Machine-learning estimates, not calculations

film of P6<sub>3</sub>/mmc Cd(0001) on I4/mcm Nb<sub>5</sub>Ge<sub>3</sub>(101); ML-estimated r2SCAN+rVV10; work of separation: 2.2 J/m²
I-4 ZnAl2Se4(100) on P4/nmm ThOS(001); ML-estimated r2SCAN+rVV10; work of separation: 0.3 J/m²
P6/mmm LaCu2(10-11) on I222 Ag2BaSnSe4(010); ML-estimated r2SCAN+rVV10 (remark: this method failed a lab check: work of separation); work of separation: 1.4 J/m²
film of P2<sub>1</sub>/m ZrTe<sub>3</sub>(001) on F-43m GaAs(100); ML-estimated r2SCAN+rVV10 (remark: this method failed a lab check: work of separation); work of separation: 0.5 J/m²
film of Im-3m Cr(111) on Pmn2<sub>1</sub> Cu<sub>2</sub>ZnSiS<sub>4</sub>(010); ML-estimated r2SCAN+rVV10 (remark: this method failed a lab check: work of separation); work of separation: 1.9 J/m²
film of P6<sub>3</sub>/mmc Hf<sub>2</sub>S(10-12) on Fddd InOF(011); ML-estimated r2SCAN+rVV10 (remark: this method failed a lab check: work of separation); work of separation: 3.2 J/m²
Imma BaAg2(011) on Pnma GeSe(100); ML-estimated r2SCAN+rVV10 (remark: this method failed a lab check: work of separation); work of separation: 0.8 J/m²
C2/m NbAs2(20-1) on P-3m1 Nd2O3(0001); ML-estimated r2SCAN+rVV10 (remark: this method failed a lab check: work of separation); work of separation: 1.1 J/m²